Calculated results with some random noise added

With approximate HSE06, we obtain for Sc at a Hf site next to Ti replacing a Hf atom in baddeleyite-type HfO2 a -1/-2 thermodynamic level (from VBM) of 4.23 eV.
Calculations on the C_O-Ca_Al complex in α-Al2O3 with approximate HSE06 yield an energy of the +1/-1 transition below the conduction band bottom of 4.35 eV.